Estimates, from a fitted model

# ML-estimated transverse sound velocity [km s⁻¹]; ML-estimated indentation hardness [GPa]; ML-estimated Debye characteristic temperature [K]; ML-estimated bulk modulus K [gigapascals]; ML-estimated volume per atom [Å³]
Ag(Mo3Se4)2 | 1.8 3.0 203 60 20.4
SrH2O2 | 2.5 2.5 337 32 11.96
NiAg2F4 | 1.7 1.6 239 73 12.99
Mn0.96Ga0.04 | 3.1 6.3 426 130 12.44
CdPr2MgS5 | 2.5 3.3 281 67 22.4
Na0.97K0.03CoSe2 | 2.3 2.0 266 50 20.0
Cr5Ge3 | 3.0 5.1 444 120 13.34
Ba0.92Ni4Sb6.02Sn5.98 | 2.4 5.1 267 90 23.2
Hf3GeC2 | 3.3 4.7 445 200 14.50
F2 | 1.4 0.52 157 4.0 15.15
Al0.99Zn0.01 [No. 225] | 3.2 0.9 433 76 16.68
Ba0.92Ni4Sb2.6Sn9.4 | 2.3 4.4 254 80 22.6
BaH4CrO6 | 2.0 2.0 280 34 11.69
Na6MgTe4 | 1.8 1.0 198 23 30.8
SnCrTe3 | 1.6 1.8 181 33 28.8
La3Sm2MgScO10 | 3.4 9 447 150 13.79